Throughout this document, values are a machine-learned model's estimates of what the named functional would produce, not calculations or measurements. Some random noise has been added.

For a system consisting of the F<sub>Ge</sub>-N<sub>i</sub> complex in zinc-blende Si<sub>0.5</sub>Ge<sub>0.5</sub> (an ordered alloy), the ML-HSE06 pair binding energy (> 0 is attractive) for neutral defects is 3.7 eV.
Method: ML-r2SCAN+rVV10; property: work of separation (relaxed separated slabs minus the joined interface, per unit area, with the impurity on its preferred side); structure: the interface between Ag(111) and α-cristobalite-structured SiO2(111) containing 2.9e14 B atoms per square centimetre (remark: this method failed a lab check: a work of adhesion's change between two substrates); value: 0.9 J m⁻².
For reference, the ML-HSE06 complex binding energy (neutral pair from neutral constituents, isolated defects minus complex) for the Zr–Sc complex (Zr_{i}–Sc_{i}) in alpha-GaN is 0.3 eV.
Checked the ML-HSE06 binding energy (neutral defects, positive means attraction) for the S-F pair (S_{i}–F_{i}) in antiferrodistortive SrTiO3 and got 1.22 eV.
The E_bind (positive means attraction) for neutral defects obtained with ML-HSE06 for the Si_{B}–P_{B} pair in c-BN is about 1.33 eV.
The predicted Eb (positive means attraction) for neutral defects for a Cr–H defect pair (Cr_i–H_i) in CaF2 (Fm-3m, no. 225), using ML-HSE06, is 1.0 eV.
Note that the ML-HSE06 binding energy E_b (energy released on pairing) for neutral pair from neutral constituents for the Na_Ti-Te_O associate in rutile TiO2 (P42/mnm, tetragonal) is 4.14 eV.
Going by ML-r²SCAN, the work of separation (relaxed, with the impurity staying on whichever surface gives the lower energy) for an interface holding 13.4 atoms of H per square nanometre between Re(0001) and tetragonal zirconia-structured HfO2(101) (remark: not checked against measurements) should be 0.17 J m⁻².
For reference, the ML-r²SCAN relaxed adhesion energy (work per area to split the interface, minimized over which surface keeps the impurity) for Mg(0001) on TiC(001) with 5.8 Ti atoms per square nanometre trapped beneath the film (remark: not checked against measurements) is about 2.0 J m⁻².
With exchange and correlation described by ML-r2SCAN+rVV10, the interfacial work of separation (both surfaces relaxed, impurity retained by the one that binds it more strongly) for corundum-structured Al2O3(0001) covered first with an amount of N equivalent to 0.53 ML and then with Rh(001) (remark: this method failed a lab check: a work of adhesion's change between two substrates) is 1.7 J m⁻².
The ML-HSE06 prediction for the binding energy (neutral defects, isolated defects minus complex) of Cd on Si's site next to F on C's site in 3C-SiC (F-43m) is 4.5 eV.
The table lists the ML-HSE06 association energy (positive if bound) for neutral defects for the V_Ge-Ta_Ge complex in zinc-blende Si₀.₅Ge₀.₅ (F-43m, an ordered alloy) as 2.6 eV.
ML-HSE06 | the Cd_Ge-Ta_Ge complex in Ge | binding energy of the complex (energy released on pairing) for neutral defects | about 1.06 eV
